# A fitted model's guesses for possibly hypothetical materials (not calculations)

## VPd2Se4 (space group No. 12)
ML-r2SCAN+rVV10 results
mean linear thermal expansion at 300 K: 12.8 ppm/K

## CrC (space group No. 194)
ML-r2SCAN+rVV10, quasi-harmonic to first order results
mean linear thermal expansion at 300 K by r2SCAN: 5.4 10⁻⁶/K

## NaSmO2 (space group No. 166)
ML-r2SCAN, quasi-harmonic to first order results
mean linear thermal expansion at 300 K by r2SCAN: 15.1 10⁻⁶/K

## RbV(SO4)2 (space group R-3)
ML-r2SCAN meta-GGA results
mean linear thermal expansion at 300 K: 17.9 ppm/K

## Bi2Co6B (space group No. 225)
ML-r2SCAN, quasi-harmonic to first order results
mean linear thermal expansion at 300 K by r2SCAN: 18.1 10⁻⁶/K

## GeSi7 (space group No. 215)
ML-r2SCAN meta-GGA results
mean linear thermal expansion at 300 K: 3.3 ppm/K

## Ti6BaO13 (space group No. 2)
ML-r2SCAN meta-GGA results
mean linear thermal expansion at 300 K: 8.8 ppm/K

## Ir3Al16Ti5Y8La2 (space group No. 1)
ML-r2SCAN meta-GGA results
mean linear thermal expansion at 300 K: 9.8 ppm/K

## Mg5Se4S (space group R-3m)
ML-r2SCAN, quasi-harmonic to first order results
mean linear thermal expansion at 300 K by r2SCAN: 16.5 10⁻⁶/K

## AlGe4 (space group No. 51)
ML-r2SCAN, quasi-harmonic to first order results
mean linear thermal expansion at 300 K by r2SCAN: 8.0 10⁻⁶/K

## La3B2 (space group No. 127)
ML-r2SCAN, quasi-harmonic to first order results
mean linear thermal expansion at 300 K by r2SCAN: 11.0 10⁻⁶/K

## HoKGeO4 (space group No. 2)
ML-r2SCAN, quasi-harmonic to first order results
mean linear thermal expansion at 300 K by r2SCAN: 10.3 10⁻⁶/K